Estimates, from a fitted model

Columns: ML-estimated index of refraction; ML-estimated electronic dielectric constant
NbO7Yb3 is 2.05, 4.3
AlBrO is 1.80, 3.1
Rb2PbO2 is 1.96, 3.7
BrFHg is 2.02, 4.1
Eu2Ge2MnNS6 is 2.43, 5.5
Br2CdK2O12P2 is 1.63, 2.8
B2Eu2S5 [P-1] is 2.41, 5.5
Rb2ZnBr4(H2O)2 is 1.61, 2.6
BaYBO4 [I4/mmm] is 1.83, 3.4
Ca3Ga2H12O12 is 1.62, 2.7
LaO8Se2V [Aem2] is 2.09, 4.5
Y2ZnSi4C3N8 is 2.11, 4.4
silver tetrachlorogallate is 1.68, 2.9
N2NaO7Y is 1.62, 2.6
Cu3N4P is 2.68, 6.9
AlCaCdF7 is 1.43, 2.0
In3PbS7Tl3 is 2.94, 8
BaKF3 is 1.41, 2.0
CsGe2I5La4 is 2.46, 9
H2C6BrCl3 is 1.82, 3.2
BO7PYb2 is 1.79, 3.2
BaCeN2 is 3.35, 9
BaBrF5Mn2 is 1.57, 2.5
Be2O4V is 1.99, 3.9
Gd2O5PdSr is 2.23, 5.0
Nb2GeF12 is 1.50, 2.3
KLiO is 1.65, 2.7
F7KLu2 is 1.46, 2.1
As2BaCd2O8 is 1.81, 3.4
Sr4ZrAs4 is 3.16, 8
Dy4O27Sb6Ti3 is 2.05, 4.2
Bi0.85Ru0.15SbYO4F is 2.19, 4.8